formula & space group & system & functional & remark & result \\
\hline
Sc3Gd5O12 (11-20) surface & R-3, no. 148 & from the bulk band edges & ML-DFT (r2SCAN) & - & ionization potential (IP) 4.40 eV \\
GaSb2S4Cl homobilayer & - & - & ML-r²SCAN+rVV10 & this method failed a lab check & interlayer separation energy 0.370 J m-2 \\
GaAs0.125Sb0.875/In0.375Al0.625As0.375Sb0.625 heterojunction, pseudomorphic on InP(001) & - & - & ML-HSE06 + SOC & this method failed a lab check & conduction band discontinuity ΔE_c (positive if higher in In0.375Al0.625As0.375Sb0.625) 0.14 eV \\
Zr2ZnNaF11 (100) surface & C2/m, no. 12 & - & ML-DFT (r2SCAN) & - & ionization potential (IP) 9.54 eV \\